Machine-learning estimates, not calculations

Co2MnSi(111)/BaCu2O2(001) junction
functional: estimated r²SCAN+rVV10
remark: this method failed a lab check: work of separation
work of separation: 1.9 J/m²

tin selenide (100) [Pnma]/tetragonal barium titanate (210) junction
functional: estimated r²SCAN+rVV10
work of separation: 0.83 J/m²

copper(111)/neodymium oxychloride (001) junction
functional: estimated r²SCAN+rVV10
remark: this method failed a lab check: work of separation
work of separation: 0.39 J/m²

calcium(110)/potassium arsenide (0001) junction
functional: estimated r²SCAN+rVV10
remark: this method failed a lab check: work of separation
work of separation: 0.62 J/m²